## In0.625Al0.375As0.3125P0.6875/Al0.6875In0.3125As0.25Sb0.75 on GaAs(001)
ML-HSE06 + spin-orbit coupling results
remark: this method failed a lab check
ΔE_c (Al₀.₆₈₇₅In₀.₃₁₂₅As₀.₂₅Sb₀.₇₅ relative to In₀.₆₂₅Al₀.₃₇₅As₀.₃₁₂₅P₀.₆₈₇₅): -0.2 eV

## AlAs₀.₈₇₅P₀.₁₂₅–AlAs₀.₅P₀.₅ heterointerface, pseudomorphic on AlSb(110)
ML-HSE06 + spin-orbit coupling results
remark: this method failed a lab check
ΔE_c (AlAs₀.₅P₀.₅ relative to AlAs₀.₈₇₅P₀.₁₂₅): -0.1 eV

## In0.25Ga0.75N/ZnO on ZnO(10−10)
ML-HSE06 + spin-orbit coupling results
remark: this method failed a lab check
ΔE_c (ZnO relative to In₀.₂₅Ga₀.₇₅N): 0.3 eV

## In₀.₂₅Al₀.₇₅As₀.₆₂₅Sb₀.₃₇₅–In₀.₇₅Al₀.₂₅As₀.₆₂₅P₀.₃₇₅ heterointerface, pseudomorphic on InAs₀.₀₆₂₅P₀.₉₃₇₅(001)
ML-HSE06 + spin-orbit coupling results
remark: this method failed a lab check
ΔE_c (In₀.₇₅Al₀.₂₅As₀.₆₂₅P₀.₃₇₅ relative to In₀.₂₅Al₀.₇₅As₀.₆₂₅Sb₀.₃₇₅): -0.6 eV

## In₀.₁₈₇₅Al₀.₂₅Ga₀.₅₆₂₅As–Hg₀.₂₅Mg₀.₇₅S heterointerface, pseudomorphic on GaAs(001)
ML-HSE06 + spin-orbit coupling results
remark: this method failed a lab check
ΔE_c (Hg₀.₂₅Mg₀.₇₅S relative to In₀.₁₈₇₅Al₀.₂₅Ga₀.₅₆₂₅As): -0.3 eV

## AlAs₀.₃₁₂₅Sb₀.₆₈₇₅–Ge heterointerface, pseudomorphic on InP(001)
ML-HSE06 + spin-orbit coupling results
remark: this method failed a lab check
ΔE_c (Ge relative to AlAs₀.₃₁₂₅Sb₀.₆₈₇₅): -0.6 eV

## Hg₀.₆₈₇₅Cd₀.₃₁₂₅Te–CdS₀.₃₇₅Te₀.₆₂₅ heterointerface, pseudomorphic on CdTe(110)
ML-HSE06 + spin-orbit coupling results
remark: this method failed a lab check
ΔE_c (CdS₀.₃₇₅Te₀.₆₂₅ relative to Hg₀.₆₈₇₅Cd₀.₃₁₂₅Te): 0.4 eV

## MgSe–In₀.₁₈₇₅Al₀.₈₁₂₅As₀.₉₃₇₅Sb₀.₀₆₂₅ heterointerface, pseudomorphic on InP(001)
ML-HSE06 + spin-orbit coupling results
remark: this method failed a lab check
ΔE_c (In₀.₁₈₇₅Al₀.₈₁₂₅As₀.₉₃₇₅Sb₀.₀₆₂₅ relative to MgSe): -0.1 eV

## In₀.₃₇₅Al₀.₆₂₅As₀.₆₈₇₅P₀.₃₁₂₅–GaAs heterointerface, pseudomorphic on AlP₀.₈₁₂₅Sb₀.₁₈₇₅(110)
ML-HSE06 + spin-orbit coupling results
remark: this method failed a lab check
ΔE_c (GaAs relative to In₀.₃₇₅Al₀.₆₂₅As₀.₆₈₇₅P₀.₃₁₂₅): 0.2 eV

## CdS₀.₅₆₂₅Se₀.₃₁₂₅Te₀.₁₂₅–Zn₀.₃₇₅Cd₀.₁₈₇₅Mg₀.₄₃₇₅S₀.₄₃₇₅Se₀.₅₆₂₅ heterointerface, pseudomorphic on InP(001)
ML-HSE06 + spin-orbit coupling results
remark: this method failed a lab check
ΔE_c (Zn₀.₃₇₅Cd₀.₁₈₇₅Mg₀.₄₃₇₅S₀.₄₃₇₅Se₀.₅₆₂₅ relative to CdS₀.₅₆₂₅Se₀.₃₁₂₅Te₀.₁₂₅): 0.8 eV

## Si₀.₂₅Ge₀.₇₅–Si₀.₉₆₈₇₅Ge₀.₀₃₁₂₅ heterointerface, pseudomorphic on Si₀.₅Ge₀.₅(110)
ML-HSE06 + spin-orbit coupling results
remark: this method failed a lab check
ΔE_c (Si₀.₉₆₈₇₅Ge₀.₀₃₁₂₅ relative to Si₀.₂₅Ge₀.₇₅): -0.4 eV

## Si₀.₂₅Ge₀.₇₅–In₀.₁₈₇₅Al₀.₀₆₂₅Ga₀.₇₅As₀.₆₂₅P₀.₃₇₅ heterointerface, pseudomorphic on Si₀.₂₅Ge₀.₇₅(001)
ML-HSE06 + spin-orbit coupling results
remark: this method failed a lab check
ΔE_c (In₀.₁₈₇₅Al₀.₀₆₂₅Ga₀.₇₅As₀.₆₂₅P₀.₃₇₅ relative to Si₀.₂₅Ge₀.₇₅): 0.1 eV

## In₀.₁₈₇₅Al₀.₁₂₅Ga₀.₆₈₇₅P–In₀.₀₆₂₅Al₀.₀₆₂₅Ga₀.₈₇₅As heterointerface, pseudomorphic on GaAs(001)
ML-HSE06 + spin-orbit coupling results
remark: this method failed a lab check
ΔE_c (In₀.₀₆₂₅Al₀.₀₆₂₅Ga₀.₈₇₅As relative to In₀.₁₈₇₅Al₀.₁₂₅Ga₀.₆₈₇₅P): -0.2 eV

## In₀.₁₈₇₅Al₀.₈₁₂₅As–In₀.₁₂₅Ga₀.₈₇₅As heterointerface, pseudomorphic on GaP(001)
ML-HSE06 + spin-orbit coupling results
remark: this method failed a lab check
ΔE_c (In₀.₁₂₅Ga₀.₈₇₅As relative to In₀.₁₈₇₅Al₀.₈₁₂₅As): 0.2 eV

## Hg0.25Zn0.75Te/AlSb on AlAs0.375Sb0.625(001)
ML-HSE06 + spin-orbit coupling results
remark: this method failed a lab check
ΔE_c (AlSb relative to Hg₀.₂₅Zn₀.₇₅Te): 0.2 eV

## In₀.₁₈₇₅Ga₀.₈₁₂₅As–In₀.₈₁₂₅Ga₀.₁₈₇₅P heterointerface, pseudomorphic on GaAs(001)
ML-HSE06 + spin-orbit coupling results
remark: this method failed a lab check
ΔE_c (In₀.₈₁₂₅Ga₀.₁₈₇₅P relative to In₀.₁₈₇₅Ga₀.₈₁₂₅As): 0.1 eV

## InAs–InAs₀.₇₅P₀.₂₅ heterointerface, pseudomorphic on GaAs(001)
ML-HSE06 + spin-orbit coupling results
remark: this method failed a lab check
ΔE_c (InAs₀.₇₅P₀.₂₅ relative to InAs): 0.1 eV

## In₀.₅Ga₀.₅As₀.₉₃₇₅Sb₀.₀₆₂₅–Zn₀.₇₅Mg₀.₂₅S₀.₁₈₇₅Se₀.₈₁₂₅ heterointerface, pseudomorphic on GaAs(001)
ML-HSE06 + spin-orbit coupling results
remark: this method failed a lab check
ΔE_c (Zn₀.₇₅Mg₀.₂₅S₀.₁₈₇₅Se₀.₈₁₂₅ relative to In₀.₅Ga₀.₅As₀.₉₃₇₅Sb₀.₀₆₂₅): 0.6 eV

## GaSb–InAs₀.₅P₀.₅ heterointerface, pseudomorphic on CdS₀.₃₇₅Se₀.₆₂₅(001)
ML-HSE06 + spin-orbit coupling results
remark: this method failed a lab check
ΔE_c (InAs₀.₅P₀.₅ relative to GaSb): -0.7 eV

## InAs/GaAs on GaSb(110)
ML-HSE06 + spin-orbit coupling results
remark: this method failed a lab check
ΔE_c (GaAs relative to InAs): -0.1 eV

## In0.1875Al0.125Ga0.6875As0.375P0.625/In0.4375Al0.1875Ga0.375P on GaAs(110)
ML-HSE06 + spin-orbit coupling results
remark: this method failed a lab check
ΔE_c (In₀.₄₃₇₅Al₀.₁₈₇₅Ga₀.₃₇₅P relative to In₀.₁₈₇₅Al₀.₁₂₅Ga₀.₆₈₇₅As₀.₃₇₅P₀.₆₂₅): 0.1 eV

## InP–Al₀.₀₆₂₅Ga₀.₉₃₇₅As₀.₇₅Sb₀.₂₅ heterointerface, pseudomorphic on InP(110)
ML-HSE06 + spin-orbit coupling results
remark: this method failed a lab check
ΔE_c (Al₀.₀₆₂₅Ga₀.₉₃₇₅As₀.₇₅Sb₀.₂₅ relative to InP): -0.1 eV

## GaAs₀.₁₂₅P₀.₈₇₅–In₀.₃₁₂₅Al₀.₆₈₇₅P heterointerface, pseudomorphic on Ge(001)
ML-HSE06 + spin-orbit coupling results
remark: this method failed a lab check
ΔE_c (In₀.₃₁₂₅Al₀.₆₈₇₅P relative to GaAs₀.₁₂₅P₀.₈₇₅): -0.1 eV

## GaAs0.875P0.125/In0.375Al0.625As0.125P0.875 on Ge(110)
ML-HSE06 + spin-orbit coupling results
remark: this method failed a lab check
ΔE_c (In₀.₃₇₅Al₀.₆₂₅As₀.₁₂₅P₀.₈₇₅ relative to GaAs₀.₈₇₅P₀.₁₂₅): 0.0 eV

## Al₀.₆₈₇₅Ga₀.₃₁₂₅Sb–InAs heterointerface, pseudomorphic on InAs₀.₇₅Sb₀.₂₅(001)
ML-HSE06 + spin-orbit coupling results
remark: this method failed a lab check
ΔE_c (InAs relative to Al₀.₆₈₇₅Ga₀.₃₁₂₅Sb): -1.4 eV

## In0.25Ga0.75P0.375Sb0.625/Al0.625Ga0.375As on GaAs(001)
ML-HSE06 + spin-orbit coupling results
remark: this method failed a lab check
ΔE_c (Al₀.₆₂₅Ga₀.₃₇₅As relative to In₀.₂₅Ga₀.₇₅P₀.₃₇₅Sb₀.₆₂₅): 0.2 eV

## In₀.₅Ga₀.₅As₀.₂₅P₀.₇₅–ZnSe₀.₁₈₇₅Te₀.₈₁₂₅ heterointerface, pseudomorphic on GaAs(001)
ML-HSE06 + spin-orbit coupling results
remark: this method failed a lab check
ΔE_c (ZnSe₀.₁₈₇₅Te₀.₈₁₂₅ relative to In₀.₅Ga₀.₅As₀.₂₅P₀.₇₅): 0.6 eV

## Si₀.₂₈₁₂₅Ge₀.₇₁₈₇₅–Si₀.₇₁₈₇₅Ge₀.₁₈₇₅Sn₀.₀₉₃₇₅ heterointerface, pseudomorphic on Ge₀.₈₇₅Sn₀.₁₂₅(001)
ML-HSE06 + spin-orbit coupling results
remark: this method failed a lab check
ΔE_c (Si₀.₇₁₈₇₅Ge₀.₁₈₇₅Sn₀.₀₉₃₇₅ relative to Si₀.₂₈₁₂₅Ge₀.₇₁₈₇₅): -0.3 eV

## In₀.₁₂₅Al₀.₅₆₂₅Ga₀.₃₁₂₅Sb–ZnTe heterointerface, pseudomorphic on Zn₀.₃₇₅Cd₀.₆₂₅Se(001)
ML-HSE06 + spin-orbit coupling results
remark: this method failed a lab check
ΔE_c (ZnTe relative to In₀.₁₂₅Al₀.₅₆₂₅Ga₀.₃₁₂₅Sb): 0.3 eV

## In₀.₁₈₇₅Al₀.₁₂₅Ga₀.₆₈₇₅As–Ge₀.₉₆₈₇₅Sn₀.₀₃₁₂₅ heterointerface, pseudomorphic on InP(001)
ML-HSE06 + spin-orbit coupling results
remark: this method failed a lab check
ΔE_c (Ge₀.₉₆₈₇₅Sn₀.₀₃₁₂₅ relative to In₀.₁₈₇₅Al₀.₁₂₅Ga₀.₆₈₇₅As): -0.1 eV

## Si0.96875Ge0.03125/Si0.84375Ge0.15625 on Si0.75Ge0.25(001)
ML-HSE06 + spin-orbit coupling results
remark: this method failed a lab check
ΔE_c (Si₀.₈₄₃₇₅Ge₀.₁₅₆₂₅ relative to Si₀.₉₆₈₇₅Ge₀.₀₃₁₂₅): 0.1 eV

## Al₀.₈₁₂₅Ga₀.₁₈₇₅N–In₀.₁₂₅Al₀.₈₇₅N heterointerface, pseudomorphic on GaN(101̄0)
ML-HSE06 + spin-orbit coupling results
remark: this method failed a lab check
ΔE_c (In₀.₁₂₅Al₀.₈₇₅N relative to Al₀.₈₁₂₅Ga₀.₁₈₇₅N): -0.4 eV